Compound, Method, Remark, Schottky barrier Φ_n [eV]
C2/m TaSb2(20-1) on P63/mmc BaAgP(0001), ML-r²SCAN+rVV10 with HSE06 band edges, this method failed a lab check, 0.92
"cubic ZrRh3 (111) on tetragonal Cs2HgO2 (110), coincidence cell 2", ML-r²SCAN+rVV10 with HSE06 band edges, this method failed a lab check, 0.54
tetragonal Ti5Si4 (001) on cubic Ag2O (110), ML-r²SCAN+rVV10 with HSE06 band edges, this method failed a lab check, 0.03
bcc W (110) on cubic ZnSe (110), ML-r²SCAN+rVV10 with HSE06 band edges, this method failed a lab check, 0.21
A15 Cr3Si (100) on orthorhombic CaMnO3 (010), ML-r²SCAN+rVV10 with HSE06 band edges, this method failed a lab check, -0.20
L10 NbIr (101) on hexagonal Al5C3N (0001), ML-r²SCAN+rVV10 with HSE06 band edges, this method failed a lab check, 0.61
P4/mmm NbRu(111) on I4/mmm Ba4As2O(001), ML-r²SCAN+rVV10 with HSE06 band edges, this method failed a lab check, 0.04
"cubic ScAl3 (100) on mullite-type Bi2Al4O9 (100), coincidence cell 3", ML-r²SCAN+rVV10 with HSE06 band edges, this method failed a lab check, 1.38
Fm-3m Cu(110) on P63mc InN(10-10), ML-r²SCAN+rVV10 with HSE06 band edges, this method failed a lab check, -0.61
"hexagonal Ti (0001) on rhombohedral TlSbTe2 (10-14), coincidence cell 3", ML-r²SCAN+rVV10 with HSE06 band edges, this method failed a lab check, -0.07
"tetragonal YSi2 (101) on hexagonal MoTe2 (0001), coincidence cell 2", ML-r²SCAN+rVV10 with HSE06 band edges, this method failed a lab check, 0.28
hexagonal NiSb (10-10) on cuprite Cu2O (110), ML-r²SCAN+rVV10 with HSE06 band edges, this method failed a lab check, 1.08
Pnma Ru4Si3(001) on P63/mmc MgMoN2(10-12), ML-r²SCAN+rVV10 with HSE06 band edges, this method failed a lab check, 1.17
fcc Th (110) on cubic InAs (110), ML-r²SCAN+rVV10 with HSE06 band edges, this method failed a lab check, -0.35
cubic ZrRh3 (111) on monoclinic Y2Si2O7 (110), ML-r²SCAN+rVV10 with HSE06 band edges, this method failed a lab check, 2.31
Fm-3m VN(100) on C2/m MgV2O6(001), ML-r²SCAN+rVV10 with HSE06 band edges, this method failed a lab check, 0.51